Surrogate-model predictions for real and hypothetical materials (not simulated directly).

According to ML-r²SCAN, Li<sub>4</sub>ZnCdGe<sub>2</sub>Se<sub>8</sub> (#2) has an average linear thermal expansivity at room temperature of 12.5 ppm/K.

At the ML-r²SCAN level, the (11-2) surface of Ca5Zn4 (P21/c) shows a surface energy of 0.65 J/m^2.

According to ML-r2SCAN+rVV10 with HSE06 band edges, a cubic Nb<sub>3</sub>Au(100)/trigonal Nd<sub>2</sub>O<sub>2</sub>Se(0001) Schottky contact (remark: this method failed a lab check; 4f levels left out) has a Schottky barrier Φ<sub>n</sub> of 0.79 eV.

At the ML-r2SCAN+rVV10 with HSE06 band edges level, Fm-3m Au(111) on Pn-3m SiC2N4(111) (remark: this method failed a lab check) shows a Schottky barrier Φ<sub>n</sub> of 3.67 eV.